Neural-network predictions for materials that may not exist (not calculations)

With ML-HSE06+SOC, we obtain for an AlₓGa₁₋ₓN (x = 0.5625)/In₀.₂₅Al₀.₅Ga₀.₂₅N heterostructure on ZnO(0001) (remark: this method failed a lab check) a hole barrier from the first layer into the second of -0.16 eV. Calculations on an InP₁₋ₓSbₓ (x = 0.125)/In₀.₅Ga₀.₅As₀.₅Sb₀.₅ heterostructure on GaAs(001) with ML-HSE06+SOC (remark: this method failed a lab check) yield a hole barrier from the first layer into the second of -0.67 eV. Calculations on a MgS₁₋ₓSeₓ (x = 0.375)/In₀.₀₆₂₅Al₀.₁₂₅Ga₀.₈₁₂₅As heterostructure on ZnS(001) with ML-HSE06+SOC (remark: this method failed a lab check) yield a hole barrier from the first layer into the second of -2.14 eV. With ML-HSE06+SOC, we obtain for a ZnₓCd₁₋ₓTe (x = 0.0625)/Zn₀.₁₈₇₅Cd₀.₂₅Mg₀.₅₆₂₅Te heterostructure on CdTe(001) (remark: this method failed a lab check) a hole barrier from the first layer into the second of 0.33 eV. With ML-HSE06+SOC, we obtain for Ge0.90625Sn0.09375/Si on Si(001) (remark: this method failed a lab check) a hole barrier from the first layer into the second of 1.27 eV. With ML-HSE06+SOC, we obtain for an In₀.₈₇₅Al₀.₁₂₅As₀.₅P₀.₅/GaAs₁₋ₓSbₓ (x = 0.5) heterostructure on InP(001) (remark: this method failed a lab check) a hole barrier from the first layer into the second of -0.61 eV. With ML-HSE06+SOC, we obtain for a GaAs₁₋ₓSbₓ (x = 0.6875)/In₀.₈₁₂₅Ga₀.₁₈₇₅As₀.₁₂₅P₀.₈₇₅ heterostructure on InP(001) (remark: this method failed a lab check) a hole barrier from the first layer into the second of 0.90 eV. With ML-HSE06+SOC, we obtain for an AlAs₁₋ₓPₓ (x = 0.125)/AlAs₁₋ₓPₓ (x = 0.5625) heterostructure on GaAs(001) (remark: this method failed a lab check) a hole barrier from the first layer into the second of 0.14 eV. With ML-HSE06+SOC, we obtain for an InₓGa₁₋ₓP (x = 0.6875)/AlAs₁₋ₓSbₓ (x = 0.0625) heterostructure on InP(001) (remark: this method failed a lab check) a hole barrier from the first layer into the second of -0.04 eV. Calculations on In0.0625Ga0.9375Sb/MgSe0.25Te0.75 on GaSb(001) with ML-HSE06+SOC (remark: this method failed a lab check) yield a hole barrier from the first layer into the second of 1.51 eV. With ML-HSE06+SOC, we obtain for a MgS₁₋ₓSeₓ (x = 0.6875)/AlAs₁₋ₓSbₓ (x = 0.0625) heterostructure on InP(001) (remark: this method failed a lab check) a hole barrier from the first layer into the second of -1.81 eV. Calculations on an InₓGa₁₋ₓAs (x = 0.125)/InₓGa₁₋ₓP (x = 0.5) heterostructure on GaAs₀.₉₃₇₅P₀.₀₆₂₅(001) with ML-HSE06+SOC (remark: this method failed a lab check) yield a hole barrier from the first layer into the second of 0.55 eV. With ML-HSE06+SOC, we obtain for In0.1875Ga0.8125P/Ge on GaAs(110) (remark: this method failed a lab check) a hole barrier from the first layer into the second of -0.95 eV. Calculations on a GaAs₁₋ₓPₓ (x = 0.9375)/gallium phosphide heterostructure on GaAs(001) with ML-HSE06+SOC (remark: this method failed a lab check) yield a hole barrier from the first layer into the second of 0.02 eV. With ML-HSE06+SOC, we obtain for a ZnS₁₋ₓSeₓ (x = 0.5625)/Al₀.₁₂₅Ga₀.₈₇₅As₀.₇₅P₀.₂₅ heterostructure on GaAs(110) (remark: this method failed a lab check) a hole barrier from the first layer into the second of -1.00 eV. With ML-HSE06+SOC, we obtain for an In₀.₈₁₂₅Ga₀.₁₈₇₅As₀.₆₂₅P₀.₃₇₅/CdS₁₋ₓSeₓ (x = 0.875) heterostructure on InP(001) (remark: this method failed a lab check) a hole barrier from the first layer into the second of 0.64 eV. With ML-HSE06+SOC, we obtain for Al0.5Ga0.5As/Al0.75Ga0.25As on In0.125Ga0.875P(001) (remark: this method failed a lab check) a hole barrier from the first layer into the second of 0.16 eV. With ML-HSE06+SOC, we obtain for an InₓAl₁₋ₓAs (x = 0.3125)/In₀.₃₁₂₅Ga₀.₆₈₇₅As₀.₈₁₂₅P₀.₁₈₇₅ heterostructure on GaAs(001) (remark: this method failed a lab check) a hole barrier from the first layer into the second of -0.27 eV. With ML-HSE06+SOC, we obtain for InP/In0.25Al0.75As0.25Sb0.75 on GaSb(001) (remark: this method failed a lab check) a hole barrier from the first layer into the second of -0.45 eV. Calculations on a CdₓMg₁₋ₓS (x = 0.125)/magnesium sulfide heterostructure on In₀.₅Al₀.₅As₀.₃₇₅P₀.₆₂₅(001) with ML-HSE06+SOC (remark: this method failed a lab check) yield a hole barrier from the first layer into the second of 0.18 eV. With ML-HSE06+SOC, we obtain for an In₀.₇₅Ga₀.₂₅As₀.₄₃₇₅P₀.₅₆₂₅/In₀.₃₁₂₅Ga₀.₆₈₇₅As₀.₀₆₂₅Sb₀.₉₃₇₅ heterostructure on In₀.₇₅Al₀.₂₅As(001) (remark: this method failed a lab check) a hole barrier from the first layer into the second of -0.93 eV. Calculations on an InₓAl₁₋ₓP (x = 0.3125)/ZnS₁₋ₓSeₓ (x = 0.75) heterostructure on GaAs(001) with ML-HSE06+SOC (remark: this method failed a lab check) yield a hole barrier from the first layer into the second of 0.24 eV. Calculations on an AlₓGa₁₋ₓAs (x = 0.8125)/AlAs₁₋ₓPₓ (x = 0.1875) heterostructure on InP(110) with ML-HSE06+SOC (remark: this method failed a lab check) yield a hole barrier from the first layer into the second of 0.15 eV. With ML-HSE06+SOC, we obtain for an In₀.₂₅Ga₀.₇₅As₀.₇₅Sb₀.₂₅/InₓAl₁₋ₓAs (x = 0.3125) heterostructure on In₀.₇₅Al₀.₂₅P(001) (remark: this method failed a lab check) a hole barrier from the first layer into the second of 0.69 eV.